Estimated by a model fitted to DFT

I-42d CaGeN2(001) with a Fm-3m Li2Te(111) overlayer by estimated r2SCAN+rVV10 => W_sep 0.82 J m⁻²
P42/mnm SnO2(100) with a Pm-3m Ti3AlN(100) overlayer by estimated r2SCAN+rVV10 (remark: this method failed a lab check: work of separation) => W_sep 3.61 J m⁻²
I4/mmm ZrAl3(001) with a Pnma FeB(210) overlayer by estimated r2SCAN+rVV10 => W_sep 3.44 J m⁻²
P3121 AlPO4(0001) with a Fd-3m MgCu2(111) overlayer by estimated r2SCAN+rVV10 (remark: this method failed a lab check: work of separation) => W_sep 2.2 J m⁻²
Pm-3n V3Sn(111) with a P21/m Ir4Si5(001) overlayer by estimated r2SCAN+rVV10 => W_sep 4.51 J m⁻²
I4/mmm TiH2(101) with a P4/mmm MnIr(101) overlayer by estimated r2SCAN+rVV10 => W_sep 3.18 J m⁻²
P-6m2 MoP(10-11) with a Pm-3n W(110) overlayer by estimated r2SCAN+rVV10 => W_sep 4.41 J m⁻²
Fm-3m Na2Te(110) with a Pm-3m NdHg(110) overlayer by estimated r2SCAN+rVV10 (remark: this method failed a lab check: work of separation) => W_sep 0.89 J m⁻²